All values below are estimates from a machine-learned model of what the named method would give, not calculations or measurements. Some random noise has been added.

The ML-HSE06 hybrid DFT data give the overall cluster binding energy (all species neutral, positive when more stable than the fully separated parts) for a cluster of one Ga and three Be substituted next to a vacancy in α-germanium as 2.29 eV.
Using ML-HSE06 hybrid DFT, we find that the binding energy (energy cost of separating the pair) for neutral pair from neutral constituents for substitutional B paired with substitutional Mg in germanium (Ge) is 0.9 eV.
The Eb for neutral defects (energy released on pairing) obtained with ML-HSE06 hybrid DFT for the Bi_Ge–Co_Ge pair in Ge (germanium) is 1.3 eV.
Here the binding energy (positive if they attract) (between neutral defects) for the Al_i-Ta_i complex in zincblende Si0.5Ge0.5 (alloy in an ordered configuration) is given by ML-HSE06 hybrid DFT as 0.8 eV.
The incremental binding energy (separate cluster and interstitial minus the combined complex, all neutral) that ML-HSE06 hybrid DFT assigns to one Ru atom in an interstitial position added to the vacancy-centred Ga2V cluster in diamond cubic Si (Fd-3m) is 3.0 eV.
In ML-HSE06 hybrid DFT, the binding energy (positive if they attract) (between neutral defects) associated with the complex formed by lithium substituting for germanium and a platinum interstitial defect in zinc-blende Si0.5Ge0.5 (F-43m, alloy with ordered site occupancy) is about 4.1 eV.
Turning to S_Si-Pd_i in zincblende Si0.5Ge0.5 (compositionally ordered alloy), the ML-HSE06 hybrid DFT binding energy (positive if they attract) (between neutral defects) amounts to 1.2 eV.
Here the binding energy (positive if they attract) (between neutral defects) for substitutional S complexed with substitutional W in Si-I is given by ML-HSE06 hybrid DFT as about 2.1 eV.
For the vacancy-centred SnTeV cluster in germanium, the total binding energy (fully separated minus clustered, neutral charge states throughout) expected from ML-HSE06 hybrid DFT is 3.1 eV.
